Calculated results with some random noise added

- theta-Al2O3 (C2/m, monoclinic), Si on the Al site next to a vacancy on the Al sublattice: approximate HSE06 hybrid DFT (remark: the host may rearrange around Si_Al–v_Al(0); the host may rearrange around Si_Al–v_Al(-1)) trap depth Ec − Et (0/−) 5.39 eV